Rough figures, taken from calculations and perturbed at random

Q: What does approximate HSE06 hybrid DFT give for the S(O)–Cu(i) center in monoclinic HfO2 [#14] (remark: S_O–Cu_i(+7) may not be converged; the host may rearrange around S_O–Cu_i(+7); a level of S_O–Cu_i may be missing)?
A: The pairing energy (energy cost of separating the pair) for (S(O)–Cu(i))^••••••• formed from S(O)^•••• + Cu(i)^••• is -1.45 eV.